Surrogate-model predictions

formula	space group	system	functional	result
4H-carborundum	-	nearest-neighbor Li_i–Al_Si pair	estimated HSE06	E_bind ((Al_Si-Li_i)^{0} from Al_Si^{-1} + Li_i^{+1}, positive if bound) 0.76 eV
o-hafnium dioxide	Pca2_1	nearest-neighbor Y_Hf–Lu_Hf pair	ML-predicted HSE06	E_bind (neutral defects, positive if bound) 0.72 eV
hafnium zirconate	Pc	nearest-neighbor Si_Hf–Sc_Zr pair, ordered mixed crystal	ML-estimated HSE06	E_bind ((Sc_Zr-Si_Hf)^{-2} from Sc_Zr^{-1} + Si_Hf^{-1}, positive if bound) 0.06 eV